Machine-learning estimates, not calculations

a MnGa(001) [P4/mmm]/Ta3Al2C(100) [P4_132] junction was studied in estimated r2SCAN+rVV10, where its ideal work of separation (W_sep) equals 3.89 J m⁻².

P-3m1 Ta2C(0001) on P63/mmc AuSn(10-10) was studied in estimated r2SCAN+rVV10, where its ideal work of separation (W_sep) equals 3.27 J m⁻².

a W(111) [Im-3m]/ZrSi2(010) [Cmcm] junction was studied in estimated r2SCAN+rVV10, where its ideal work of separation (W_sep) equals 4.99 J m⁻².

Pnnm In4Se3(010) on C2/m BiSe2(100) was studied in estimated r2SCAN+rVV10, where its ideal work of separation (W_sep) equals 0.56 J m⁻².

a CuAl2(101) [I4/mcm]/NbIr(110) [P4/mmm] junction was studied in estimated r2SCAN+rVV10, where its ideal work of separation (W_sep) equals 4.03 J m⁻².

a PrMg(110) [Pm-3m]/Co2B(211) [I4/mcm] junction was studied in estimated r2SCAN+rVV10, where its ideal work of separation (W_sep) equals 3.24 J m⁻².

Within estimated r2SCAN+rVV10, a TaSe3(10-1) [P2_1/m]/TaB(010) [Cmcm] junction is found to have an ideal work of separation (W_sep) of 2.53 J m⁻².

a Ti2GaC(0001) [P6_3/mmc]/RbTmS2(0001) [R-3m] junction was studied in estimated r2SCAN+rVV10 (remark: this method failed a lab check: work of separation), where its ideal work of separation (W_sep) equals 0.4 J m⁻².

Within estimated r2SCAN+rVV10, W(110) on Li2O(110) (antifluorite structure) (remark: this method failed a lab check: a work of adhesion's change between two substrates) is found to have a separation work of 1.62 J m⁻².

Within estimated r2SCAN+rVV10, a LaZn(100) [Pm-3m]/NaMgF3(010) [Pnma] junction (remark: this method failed a lab check: work of separation) is found to have an ideal work of separation (W_sep) of 1.02 J m⁻².

Pm-3m Ni3Si(100) on I4/mmm Sr4As2O(001) was studied in estimated r2SCAN+rVV10 (remark: this method failed a lab check: work of separation), where its ideal work of separation (W_sep) equals 1.82 J m⁻².

Within estimated r2SCAN+rVV10, P63/mmc Dy(0001) on I4/mcm Mo5Ge3(110) is found to have an ideal work of separation (W_sep) of 3.45 J m⁻².

the Na(110)/MoN(0001) (δ-MoN type) interface was studied in estimated r2SCAN+rVV10 (remark: this method has passed no lab check, and failed one on pairs that react), where its separation work equals 1.86 J m⁻².

a Ta2Se3(10-1) [P2_1/m]/NbTe4(100) [P4/mcc] junction was studied in estimated r2SCAN+rVV10, where its ideal work of separation (W_sep) equals 0.36 J m⁻².

Within estimated r2SCAN+rVV10, a Ni2Ge(100) [Pnma]/YRh2(100) [Fd-3m] junction is found to have an ideal work of separation (W_sep) of 3.19 J m⁻².

a RuAl(100) [Pm-3m]/Au(110) [Fm-3m] junction was studied in estimated r2SCAN+rVV10, where its ideal work of separation (W_sep) equals 3.42 J m⁻².